| Compound | Symmetry | Theory | Remark | Result |
|---|---|---|---|---|
| amorphous 93Al2O3-7Nb2O5 (mol%) | - | ML-r2SCAN+rVV10 | a learned potential made the glass | Young's modulus 159 GPa |
| BaPdZn | P-6m2 | ML-r2SCAN meta-GGA | - | estimated band gap 0.0 eV |